The (210) surface of SrNdAlGeO6 (P4/n) was studied in ML-DFT (r2SCAN) (remark: 4f levels left out), where its ionization potential equals 6.1 eV.
The (10-1) surface of KCuO2 (C2/m) was studied in ML-r2SCAN+U+rVV10, where its ionization potential equals 5.0 eV.
A (001) slab of GdC3O6 (C2/c, No. 15) was studied in ML-DFT (r2SCAN), where its ionization potential equals 7.3 eV.
Within ML-r2SCAN+rVV10, a (110) slab of Rb3Pb2NpS6 (Pmn21, No. 31) is found to have an ionization potential of 4.0 eV.
Within ML-DFT (r2SCAN), a (321) slab of LiGaTe2 (I4/mcm, No. 140) is found to have an ionization potential of 5.3 eV.
Within ML-DFT (r2SCAN), a (11-20) slab of HfMoO5 (P63/m, No. 176) is found to have an ionization potential of 8.5 eV.
The (10-14) surface of Fe2O3 (R-3c) was studied in ML-DFT (r2SCAN), where its ionization potential equals 6.0 eV.
Within ML-DFT (r2SCAN), a (100) slab of YSeS (Immm, No. 71) is found to have an ionization potential of 5.5 eV.